Machine-learning estimates for real and hypothetical materials

Compound	Symmetry	System	Method	Remark	Defect formation energy of the -1 charge state for EF at the valence band edge [eV]
nickel sulphide	P42/m	F dopant on a S site (F_S), growth conditions giving the lowest defect formation energy	ML-r2SCAN with HSE06 band edges	further charges may be stable	2.5
ErPS4	I41/acd	N dopant on a S site (N_S), growth conditions giving the lowest defect formation energy	ML-r2SCAN with HSE06 band edges	further charges may be stable	3.1
Ca3In2P4	C2/c	P self-interstitial (P_i), growth conditions giving the lowest defect formation energy	ML-r2SCAN+rVV10 with HSE06 band edges	further charges may be stable	2.0
CsMgCl3·6H2O	C2/c	Mg antisite on the Cs site (Mg_Cs), growth conditions giving the lowest defect formation energy	ML-r2SCAN with HSE06 band edges	further charges may be stable	9.4
RbZn2(HPO4)(PO4)	P-1	N dopant on an O site (N_O), growth conditions giving the lowest defect formation energy	ML-r2SCAN with HSE06 band edges	further charges may be stable	6.5
zinc silicon diarsenide	I-42d	As monovacancy (V_As), growth conditions giving the lowest defect formation energy	ML-r2SCAN with HSE06 band edges	further charges may be stable	3.1
trizinc diarsenate	P21/c	F dopant on an O site (F_O), growth conditions giving the lowest defect formation energy	ML-r2SCAN with HSE06 band edges	further charges may be stable	4.5
ZnS4	P41212	F on S's site, in the growth that favours it most	ML-r2SCAN with HSE06 band edges	further charges may be stable	2.4
Y3IrO6	R-3	H interstitial (H_i), growth conditions giving the lowest defect formation energy	ML-r2SCAN with HSE06 band edges	further charges may be stable	3.9
Ag2MnSiSe4	Pc	Nd on Mn's site, in the growth that favours it most	ML-r2SCAN+rVV10 with HSE06 band edges	further charges may be stable	4.4
Cu2Ru2O5	C2/m	Ru vacancy, in the growth that favours it most	ML-r2SCAN with HSE06 band edges	further charges may be stable	2.9
CaZrPoO5	P-1	N dopant on an O site (N_O), growth conditions giving the lowest defect formation energy	ML-r2SCAN with HSE06 band edges	further charges may be stable	5.4
TeSeO4	Cc	H on O's site, in the growth that favours it most	ML-r2SCAN with HSE06 band edges	further charges may be stable	3.9
CdZn3Te4	P-43m	Y dopant on a Zn site (Y_Zn), growth conditions giving the lowest defect formation energy	ML-r2SCAN+rVV10 with HSE06 band edges	further charges may be stable	4.3
Bi2OS2	P4/nmm	H interstitial (H_i), growth conditions giving the lowest defect formation energy	ML-r2SCAN+rVV10 with HSE06 band edges	further charges may be stable	3.0
zinc telluride	P6422	Cu dopant on a Zn site (Cu_Zn), growth conditions giving the lowest defect formation energy	ML-r2SCAN+rVV10 with HSE06 band edges	further charges may be stable	0.7
Mg2Cd3S5	I-4m2	Cd monovacancy (V_Cd), growth conditions giving the lowest defect formation energy	ML-r2SCAN+rVV10 with HSE06 band edges	further charges may be stable	3.7
HgGa4P4Se	R3m	H interstitial (H_i), growth conditions giving the lowest defect formation energy	ML-r2SCAN with HSE06 band edges	further charges may be stable	3.1
Ba4Ti3O10	Fmm2	K dopant on a Ba site (K_Ba), growth conditions giving the lowest defect formation energy	ML-r2SCAN with HSE06 band edges	further charges may be stable	1.8
SrCu2GeS4	P3221	Hf on Sr's site, in the growth that favours it most	ML-r2SCAN with HSE06 band edges	further charges may be stable	5.0
Rh2Si3Se3	R-3	H interstitial (H_i), growth conditions giving the lowest defect formation energy	ML-r2SCAN with HSE06 band edges	further charges may be stable	1.9
GaAl3N4	Pmn21	Mg dopant on an Al site (Mg_Al), growth conditions giving the lowest defect formation energy	ML-r2SCAN with HSE06 band edges	further charges may be stable	3.1
InAl3N4	Amm2	In antisite on the Al site (In_Al), growth conditions giving the lowest defect formation energy	ML-r2SCAN with HSE06 band edges	further charges may be stable	4.9
Sr2P6O17	P21	Ni on Sr's site, in the growth that favours it most	ML-r2SCAN with HSE06 band edges	further charges may be stable	5.9